| formula | symmetry | theory | electron effective mass [electron masses] |
|---|---|---|---|
| LiZn2AlS4 | P1 | ML-r²SCAN | 0.28 |
| LiBa3US6 | R-3c | ML-r2SCAN+rVV10 | 6.1 |
| Sr2ScGaSn3O8 | Cm | ML-r²SCAN | 0.64 |
| BaEuCu2S2F2 | P4mm | ML-r²SCAN | 0.44 |
| Ca3 O9 Sn1 Ta2 | P-3m1 | ML-r²SCAN | 1.32 |
| Ba3Ta2Se8 | P2 | ML-r2SCAN+rVV10 | 0.55 |
| Al1 Na1 S2 | R-3m | ML-r2SCAN+rVV10 | 0.50 |
| Cl2 Np1 Rb2 S2 | I4/mmm | ML-r2SCAN+rVV10 | 3.9 |
| Hf1 Mg1 Mo1 O6 | P4_2nm | ML-r²SCAN | 2.43 |
| In1 O8 Zn4 | P4_3 | ML-r2SCAN+U | 5.9 |
| Na2 Se4 U1 | I4/mmm | ML-r2SCAN+rVV10 | 3.8 |
| H12 N4 O7 Si12 | P2_1 | ML-r2SCAN+rVV10 | 3.4 |
| Cd1 Mg1 O4 Zr1 | Imma | ML-r²SCAN | 0.41 |
| Ag1 In1 Se4 Sn1 | Imma | ML-r2SCAN+rVV10 | 0.114 |
| Bi2 Mg6 O9 | P-1 | ML-r²SCAN | 0.69 |
| Ba3 O4 Sn1 | Pmn2_1 | ML-r²SCAN | 1.05 |
| RbI3 (rubidium triiodide) | Pnma | ML-r2SCAN+rVV10 | 3.4 |
| Cs3LaAc2S6 | C2/m | ML-r2SCAN+rVV10 | 0.58 |
| Br4 Cs1 Na1 Pb1 | Imma | ML-r2SCAN+rVV10 | 0.64 |
| C7H14INbO6 | C222_1 | ML-r2SCAN+rVV10 | 16.3 |
| Bi3 Ni1 O6 | P-1 | ML-r2SCAN+U | 2.14 |
| O7 Rh2 Sc2 | P1 | ML-r2SCAN+U | 4.2 |
| Cs2 F6 Te1 | P-3m1 | ML-r²SCAN | 1.87 |
| Cu1 In5 K4 Se10 | I-4 | ML-r2SCAN+rVV10 | 0.239 |